Estimates for ideal, clean interfaces

crystal	method	remark	result
film of L21 Co₂FeAl(110) on rock-salt MgO(100)	surrogate r²SCAN+rVV10	this method failed a lab check: work of separation	interface separation energy 0.8 J/m²
film of orthorhombic Ag₃Sn(001) on hexagonal Sr(0001)	surrogate r²SCAN+rVV10	-	interface separation energy 1.6 J/m²
film of orthorhombic Pd₂B(010) on wurtz-stannite Cu₂ZnSiS₄(110)	surrogate r²SCAN+rVV10	this method failed a lab check: work of separation	interface separation energy 1 J/m²
film of tetragonal Ti₅Si₄(001) on cubic SiC₂N₄(100)	surrogate r²SCAN+rVV10	this method failed a lab check: work of separation	interface separation energy 2.2 J/m²
film of tetragonal Sn(101) on monoclinic Ga₄GeO₈(201̄)	surrogate r²SCAN+rVV10	this method failed a lab check: work of separation	interface separation energy 0.6 J/m²
film of rhombohedral KYS₂(0001) on tetragonal PtS(100)	surrogate r²SCAN+rVV10	-	interface separation energy 0.9 J/m²
β-NaFeO2-type LiGaO₂(010)/TiAl(101) interface	surrogate r²SCAN+rVV10	this method failed a lab check: a work of adhesion's change between two substrates	work of interfacial separation per unit area 2.3 J/m²
film of hexagonal NbSi₂(101̄0) on hexagonal Pt₂Ge(101̄0)	surrogate r²SCAN+rVV10	-	interface separation energy 3.9 J/m²
film of hexagonal Ru₇B₃(101̄0) on rhombohedral FeBO₃(101̄4)	surrogate r²SCAN+rVV10	this method failed a lab check: work of separation	interface separation energy 1.8 J/m²
film of tetragonal Ta₂Si(101) on orthorhombic OsP₂(010)	surrogate r²SCAN+rVV10	this method failed a lab check: work of separation	interface separation energy 3.4 J/m²
film of orthorhombic ScGe₂(010) on α-Ti₃SiC₂(0001)	surrogate r²SCAN+rVV10	-	interface separation energy 4.7 J/m²
film of bcc Nb(110) on cubic Si(100)	surrogate r²SCAN+rVV10	this method failed a lab check: work of separation	interface separation energy 3.7 J/m²
film of hexagonal Ba₄Ta₂O₉(0001) on spinel Mg₂GeO₄(111)	surrogate r²SCAN+rVV10	-	interface separation energy 0.9 J/m²
film of cubic VN(100) on orthorhombic AlTaO₄(010)	surrogate r²SCAN+rVV10	this method failed a lab check: work of separation	interface separation energy 1.1 J/m²
film of NaCl-type ThGe(100) on tetragonal Sr₄As₂O(101)	surrogate r²SCAN+rVV10	this method failed a lab check: work of separation	interface separation energy 0.9 J/m²
film of tetragonal PdHg(101) on tetragonal Rb₂HgO₂(101)	surrogate r²SCAN+rVV10	this method failed a lab check: work of separation	interface separation energy 0.5 J/m²
P63/mcm Nb5N6(0001) on Pm-3m VRh3(100)	surrogate r²SCAN+rVV10	-	interface separation energy 2.7 J/m²